Surrogate-model predictions

ML-estimated r2SCAN+rVV10 run on Ba(110)/LaInO3(100) interface (remark: this method failed a lab check: a work of adhesion's change between two substrates) finished: work of separation = 1.84 J/m²
ML-estimated r2SCAN+rVV10 run on Rb2Se3(010) (Cmc21) covered by Mo2B(211) (I4/mcm) (remark: this method failed a lab check: work of separation) finished: work of separation = 1.65 J/m²
ML-estimated r2SCAN+rVV10 run on Na2Te(111) (Fm-3m) covered by ScAlO3(110) (Pnma) finished: work of separation = 1.01 J/m²
ML-estimated r2SCAN+rVV10 run on Cmcm ZrTe5(010) on Fm-3m Co2FeAl(111) finished: work of separation = 1.8 J/m²
ML-estimated r2SCAN+rVV10 run on Ti3AlN(111) (Pm-3m) covered by LaPd3(111) (Pm-3m) finished: work of separation = 3.26 J/m²
ML-estimated r2SCAN+rVV10 run on Fm-3m Ir(110) on I4/m Hf5Te4(100) finished: work of separation = 3.91 J/m²
ML-estimated r2SCAN+rVV10 run on LaLuO3(001) (Pnma) covered by Y3Ge5(001) (Fdd2) (remark: this method failed a lab check: work of separation) finished: work of separation = 1.2 J/m²
ML-estimated r2SCAN+rVV10 run on LiI(111) (Fm-3m) covered by YI3(0001) (R-3) finished: work of separation = 0.23 J/m²
ML-estimated r2SCAN+rVV10 run on Sr3GeO(010) (Pnma) covered by Al(110) (Fm-3m) (remark: this method failed a lab check: work of separation) finished: work of separation = 1.37 J/m²
ML-estimated r2SCAN+rVV10 run on MoS2(0001) (R3m) covered by Nb2GaC(0001) (P63/mmc) (remark: this method failed a lab check: work of separation) finished: work of separation = 2.37 J/m²
ML-estimated r2SCAN+rVV10 run on Fm-3m Co(100) on Pm-3m AuZn(111) finished: work of separation = 3.16 J/m²
ML-estimated r2SCAN+rVV10 run on RbLaS2(10-14) (R-3m) covered by TiRu(100) (Pm-3m) (remark: this method failed a lab check: work of separation) finished: work of separation = 1.65 J/m²
ML-estimated r2SCAN+rVV10 run on Au(001)/ScPO4(100) interface (remark: this method failed a lab check: a work of adhesion's change between two substrates) finished: work of separation = 0.53 J/m²
ML-estimated r2SCAN+rVV10 run on BaZrO3(110) (Pm-3m) covered by MgRh2O4(110) (Fd-3m) finished: work of separation = 2.98 J/m²
ML-estimated r2SCAN+rVV10 run on ZnGa2O4(111) (Fd-3m) covered by Ti(0001) (P63/mmc) (remark: this method failed a lab check: work of separation) finished: work of separation = 3.99 J/m²
ML-estimated r2SCAN+rVV10 run on Fe3C(010) (Pnma) covered by Sb(0001) (R-3m) finished: work of separation = 2.21 J/m²
ML-estimated r2SCAN+rVV10 run on YB2(11-20) (P6/mmm) covered by Co2MnSi(110) (Fm-3m) finished: work of separation = 3.14 J/m²
ML-estimated r2SCAN+rVV10 run on ZnSnF6(01-12) (R-3) covered by LuPO4(110) (I41/amd) finished: work of separation = 0.8 J/m²
ML-estimated r2SCAN+rVV10 run on Ni(001) on NbSi2(0001) (C40 structure) (remark: this method has passed no lab check, and failed one on pairs that react) finished: work of separation = 5.04 J/m²
ML-estimated r2SCAN+rVV10 run on Ge(111) (Fd-3m) covered by TbZn(110) (Pm-3m) (remark: this method failed a lab check: work of separation) finished: work of separation = 2.18 J/m²
ML-estimated r2SCAN+rVV10 run on SrMg2Sb2(0001) (P-3m1) covered by Ti3AlC(100) (Pm-3m) (remark: this method failed a lab check: work of separation) finished: work of separation = 1.6 J/m²
ML-estimated r2SCAN+rVV10 run on Ag2ZnSiO4(010) (Pc) covered by ZrIr3(100) (Pm-3m) (remark: this method failed a lab check: work of separation) finished: work of separation = 2.77 J/m²
ML-estimated r2SCAN+rVV10 run on Pm-3m LuPd(100) on I41/amd Sn(101) finished: work of separation = 2.56 J/m²
ML-estimated r2SCAN+rVV10 run on Cs2O(10-14) (R-3m) covered by LaMg(110) (Pm-3m) (remark: this method failed a lab check: work of separation) finished: work of separation = 0.91 J/m²